Estimates for ideal, clean interfaces

With surrogate r2SCAN+rVV10, we obtain for the strontium(111)/strontium molybdate (112) interface (remark: this method failed a lab check: a work of adhesion's change between two substrates) a reversible work per unit area to separate the interface into two free surfaces of 0.91 J m⁻².
Calculations on Im-3m tantalum(111)/Fd-3m germanium(110) with surrogate r2SCAN+rVV10 (remark: this method failed a lab check: work of separation) yield a work per unit area to separate the interface into two free surfaces of 3.92 J m⁻².
With surrogate r2SCAN+rVV10, we obtain for P-62m tantalum nitride (10-10)/P63mc beryllium oxide (10-10) (remark: this method failed a lab check: work of separation) a work per unit area to separate the interface into two free surfaces of 1.5 J m⁻².
Calculations on P6/mmm VB2(10-11) on P63/mmc AlTi4N3(0001) with surrogate r2SCAN+rVV10 yield a work per unit area to separate the interface into two free surfaces of 4.97 J m⁻².
With surrogate r2SCAN+rVV10, we obtain for Pm-3m Ti3InN(100)/Pnma titanium monoboride (101) a work per unit area to separate the interface into two free surfaces of 4.47 J m⁻².
With surrogate r2SCAN+rVV10, we obtain for P63/mmc niobium diselenide (0001)/P42/mnm tantalum dioxide (110) a work per unit area to separate the interface into two free surfaces of 0.57 J m⁻².
Calculations on Fm-3m Co2MnGe(110)/Pm-3m BaNbO3(100) with surrogate r2SCAN+rVV10 yield a work per unit area to separate the interface into two free surfaces of 2.27 J m⁻².
Calculations on Pm-3n trichromium silicide (100)/P63mc beryllium oxide (11-20) with surrogate r2SCAN+rVV10 (remark: this method failed a lab check: work of separation) yield a work per unit area to separate the interface into two free surfaces of 1.31 J m⁻².